Machine-learning estimates for known or invented materials.

Task: estimate the ML-r2SCAN meta-GGA result for a (001)-oriented YAgNb$_{2}$O$_{7}$ surface (space group No. 119).
Answer: valence band maximum below the vacuum level 6.02 eV

Q: What does ML-r2SCAN+rVV10 give for the (021) surface of LaCuTeS (space group P21/c)?
A: The valence band maximum below the vacuum level is 4.81 eV.